Output of a DFT surrogate for known or invented materials (not simulated directly)

We ran ML-r²SCAN on YZn$_5$Ag$_6$ (Cmmm, #65) and found that its formation energy with spin-orbit coupling is -0.11 eV/atom.

We ran ML-r2SCAN+rVV10 on YPt$_3$ (111) grown on Nb$_3$Sn (110) and found that its shortest distance across is 2.60 Å.

When BaRhF$_6$ (barium hexafluororhodate(IV)) (P-1, #2) is calculated with ML-r²SCAN, the isochoric specific heat at 298 K is 0.478 J/(g K).

We ran ML-r²SCAN on Ta$_3$TiSb$_2$P$_2$ (P3m1, #156) and found that its resistivity times mean free path along best axis is 18.3 ×10⁻¹⁶ Ω m².

When amorphous Si62Se38 is calculated with ML-r2SCAN+rVV10 (remark: a learned potential made the glass), the mean coordination is 3.2.

We ran ML-r²SCAN on Sc$_6$IrNi (I4/mmm, #139) and found that its interband ε2 (3 eV) is 10.0.

We ran ML-r2SCAN+rVV10 shifted to the HSE06 gap on C4H13Cl3MnO6V2 (P-1) and found that its onset of direct absorption at 1 per μm is 3.65 eV.

We ran ML-r²SCAN on Pb2SiO(SeO3)2ClF (P21) and found that its largest clamped film e31f is 0.44 C/m².

When TlBiSnSe$_3$ (Cmcm, #63) is calculated with ML-r2SCAN+rVV10, the electron density of states mass is 0.37 m_e.

When BiTeO$_4$F (C2/m, #12) is calculated with ML-r²SCAN, the universal anisotropy index is 9.0.

When Pd$_2$NiSn (F-43m, #216) is calculated with ML-r²SCAN, the interband ε2 (1.25 eV) is 12.8.

We ran ML-r²SCAN on Ba7Cu10F15P7Ru (Pm) and found that its Debye temperature is 317 K.

When the (211) surface of BeS (F-43m) is calculated with ML-r²SCAN, the filled surface states above valence top is 0.84 eV.

When Te2ZnGe (P4/mmm) is calculated with ML-r²SCAN, the longitudinal sound speed is 3.93 km/s.

When NiCd$_2$ (P2$_1$/c, #14) is calculated with ML-r2SCAN+rVV10, the resistivity times mean free path along worst axis is 20.0 ×10⁻¹⁶ Ω m².

When Ba$_3$SrHfO$_6$ (R-3c, #167) is calculated with ML-HSE06, the predicted least direct gap is 4.97 eV.